## AgZn2GaSe2S2 (Cm)
ML-r2SCAN and r2SCAN+rVV10 results
ionic permittivity: 3.3

## Hf2ZrSn3O12 (hafnium zirconium tin oxide) (I4_1md)
ML-r2SCAN results
ionic permittivity: 14

## Bi2CdSe4 (bismuth cadmium selenide) (Pnma)
ML-r2SCAN and r2SCAN+rVV10 results
ionic permittivity: 30

## TmTa3O9 (thulium tantalum oxide) (C2/m)
ML-r2SCAN and PBEsol results
ionic permittivity: 41

## SnHg6Se4Br8 (I2_13)
ML-r2SCAN and r2SCAN+rVV10 results
ionic permittivity: 7

## Mg14SnTe16 (magnesium tin telluride) (Cm)
ML-r2SCAN and r2SCAN+rVV10 results
ionic permittivity: 2.6

## KInHfTeSe6 (P312)
ML-r2SCAN and r2SCAN+rVV10 results
ionic permittivity: 12

## Co2SiO4(CCl2) (P2_1/c)
ML-r2SCAN results
ionic permittivity: 2.8

## AgIn5S8 (F-43m)
ML-r2SCAN results
ionic permittivity: 6

## Sr2TiBi2PbO9 (P1)
ML-r2SCAN results
ionic permittivity: 33

## Y3(AlO3)S3 (P-1)
ML-r2SCAN results
ionic permittivity: 10

## Ca2Hf3O8 (calcium hafnium oxide) (P6_3mc)
ML-r2SCAN results
ionic permittivity: 11

## calcium orthostannate (Cmc2_1)
ML-r2SCAN results
ionic permittivity: 10

## Rb2BaMo2O8 (rubidium barium molybdenum oxide) (R-3m)
ML-r2SCAN results
ionic permittivity: 8

## Ba5Cd2Ge3N6 (P2_1)
ML-r2SCAN results
ionic permittivity: 11

## EuMgO(PO4) (P2_1/c)
ML-r2SCAN results
ionic permittivity: 7

## RaSrMn3Se2O12 (I2_12_12_1)
ML-r2SCAN+U and HSE06 results
ionic permittivity: 9

## AgCuAsF6 (C2/c)
ML-r2SCAN+U and HSE06 results
ionic permittivity: 5

## CsRbTe (Pnma)
ML-r2SCAN and r2SCAN+rVV10 results
ionic permittivity: 3.7

## strontium magnesium tungstate (P2_1/c)
ML-r2SCAN and r2SCAN+rVV10 results
ionic permittivity: 16

## ordered Cs0.25Na0.75Li3HfO4 (I4/m)
ML-r2SCAN results
ionic permittivity: 11

## Ra2CuTeO6 (P-1)
ML-r2SCAN and HSE06 results
ionic permittivity: 12

## Ca9CuSi2GeBi2S21 (P63)
ML-r2SCAN results
ionic permittivity: 10

## C8H10CoN4O6Ge2 (P-1)
ML-r2SCAN+rVV10 and HSE06 results
ionic permittivity: 1.5